Machine-learning estimates, not calculations

| Crystal | Functional | Remark | Separation work [J m-2] |
|---|---|---|---|
| Ag2SeO4(011) with a TmAu(110) overlayer | ML-r²SCAN+rVV10 | this method failed a lab check: work of separation | 2.8 |
| Mg2Sn(111) with a Ta(111) overlayer | ML-r²SCAN+rVV10 | this method failed a lab check: work of separation | 3.1 |